ML-DFT-r2SCAN predicts that Rh2CuSe4 (Fd-3m) has a shear modulus of 27.0 GPa.

ML-DFT-r2SCAN predicts that the monoclinic LaMg9Rh3 (201) surface (C2/m) has an energy of adsorption of H2O (r²SCAN meta-GGA) of -0.81 eV.

ML-r²SCAN with HSE06 band edges predicts that a Zr_Nb center in cubic Ba2InNbO6 (Fm-3m) (at the allowed chemical potentials that minimize its formation energy) (remark: further charges may be stable) has a formation energy for EF in the middle of the band gap of -1.00 eV.

ML-r²SCAN+rVV10 predicts that orthorhombic SnPt2Se3S3 (Cmcm) has an average lattice thermal conductivity κL at room temperature without isotope scattering (Boltzmann transport equation, r2SCAN) of 24.4 W m-1 K-1.